Estimated by a model fitted to DFT

PrCd (100) (Pm-3m)/Ti3AlC2 (0001) (P63/mmc); ML-estimated r2SCAN+rVV10; separation work 2.66 J/m^2
Ru(0001) on Ti-ended Ti5Si3(0001) (Mn5Si3 structure); ML-estimated r2SCAN+rVV10 (remark: this method has passed no lab check, and failed one on pairs that react); ideal work of separation (W_sep) 4.82 J/m^2
NbTe2 (10-1) (C2/m)/Bi2Se3 (0001) (R-3m); ML-estimated r2SCAN+rVV10 (remark: this method failed a lab check: work of separation); separation work 0.2 J/m^2
P-3m1 Sc2C(0001) on P4/mbm V3B2(110); ML-estimated r2SCAN+rVV10; separation work 3.9 J/m^2